{"compound": "P42/mnm MnF2(110) on C2/m In2Ge2O7(010)", "method": "ML-r2SCAN+rVV10 with HSE06 band edges", "valence band lineup (MnF2 measured from In2Ge2O7) [eV]": 1.38}
{"compound": "strontium uranate", "space_group": "Pbcm, No. 57", "system": "(010) facet", "method": "ML-r²SCAN", "surface formation energy [J m⁻²]": 0.83}
{"compound": "Sc5O7", "space_group": "P-1, No. 2", "method": "ML-r2SCAN+rVV10, quasi-harmonic to first order", "direction-averaged linear expansion coefficient αL(300 K) computed with the r2SCAN functional [10⁻⁶/K]": 8.2}
{"compound": "sanbornite (barium disilicate)", "system": "As incorporated on the Si sublattice, in the growth that favours it most", "method": "ML-r2SCAN with HSE06 band edges", "remark": "further charges may be stable", "formation energy for EF in the middle of the band gap [eV]": 1.43}
{"compound": "Ir3W on amorphous SiO2", "method": "ML-r²SCAN", "remark": "a learned potential made the glass; this method failed a lab check", "effective workfunction Φ_eff [eV]": 4.71}
{"compound": "AuZn on InGaAs2(001)", "method": "ML-r²SCAN", "interfacial energy γ [J m⁻²]": 0.64}
{"compound": "K3La3ZrO8", "space_group": "R-3m, No. 166", "system": "neutral O monovacancy, O-rich", "method": "ML-r²SCAN", "E_f [eV]": 6.75}
{"compound": "Sc2HfWOs4", "space_group": "I4/m, No. 87", "system": "(001) facet", "method": "an ML model of the study of adsorption in HSE06 (starting from r2SCAN's structures)", "ΔE_ads(CH3) at the HSE06 level [eV]": -0.28}
{"compound": "BaF2 (110) with a TiAl (101) overlayer", "method": "ML-r2SCAN+rVV10", "remark": "this method failed a lab check", "interface separation energy [J m⁻²]": 0.63}
{"compound": "HfVF6", "space_group": "Fm-3m", "system": "at 300 K", "method": "ML-r2SCAN+U", "lattice thermal conductivity without isotope scattering [W m-1 K-1]": 4.7}
{"compound": "fcc Co (111) deposited on orthorhombic Bi2Se3 (100)", "method": "ML-r2SCAN+rVV10 with HSE06 band edges", "remark": "this method failed a lab check", "barrier height ΦBn [eV]": -0.14}
{"compound": "amorphous Sn59Ni25In16 oxide", "method": "ML-r2SCAN+rVV10", "remark": "a learned potential made the glass", "modulus of elasticity in tension [GPa]": 122}
{"compound": "Ba4Te2I3", "space_group": "P-3m1, No. 164", "method": "ML-r²SCAN", "predicted VBM–CBM gap [eV]": 0.00}
{"compound": "palladium", "system": "dilute Mg impurity", "method": "ML-r²SCAN", "solution enthalpy referenced to the pure solute element [eV]": -2.21}
{"compound": "Cu3Cr4(PO4)6", "space_group": "P-1", "system": "(1-10) surface", "method": "ML-RPBE", "Ead of H using RPBE [eV]": -1.00}
{"compound": "In0.0625Al0.4375Ga0.5N/Al0.9375Ga0.0625N on a (10−10) GaN substrate", "method": "ML-HSE06 + spin-orbit coupling", "remark": "this method failed a lab check", "valence band lineup (In0.0625Al0.4375Ga0.5N measured from Al0.9375Ga0.0625N) [eV]": 0.34}
{"compound": "monoclinic HfZrO4 (001) [ferroelectric hafnia (100)]/cubic InP (111)B interface, lattice match 2", "method": "ML-r2SCAN+rVV10 with HSE06 band edges", "valence band lineup (HfZrO4 measured from InP) [eV]": -3.41}
{"compound": "YPt2B2Sn", "space_group": "I4/mmm, No. 139", "method": "ML-r²SCAN", "intrinsic resistivity at 300 K [micro-ohm cm]": 48}
{"compound": "cubic ScPdSb (110)/half-Heusler LiZnN (110) junction", "method": "ML-r2SCAN+rVV10", "remark": "this method failed a lab check", "work of separation per unit area [J m⁻²]": 1.57}
{"compound": "LaZr gate on amorphous Al2O3", "method": "ML-r²SCAN", "remark": "a learned potential made the glass; this method failed a lab check", "effective workfunction Φ_eff [eV]": 3.43}
{"compound": "BaZn2O3", "space_group": "Cc, No. 9", "method": "ML-r2SCAN+rVV10", "me* [mₑ]": 0.33}
{"compound": "La4K8SiN2O8S", "space_group": "P-1", "method": "ML-r2SCAN+rVV10", "effective hole mass [mₑ]": 6.3}
{"compound": "InAs (100) covered by MoSi2", "method": "ML-r²SCAN", "interfacial energy γ [J m⁻²]": 1.89}
{"compound": "Fr2Mg3F8", "space_group": "C2/m, No. 12", "method": "ML-r²SCAN", "me* [mₑ]": 0.47}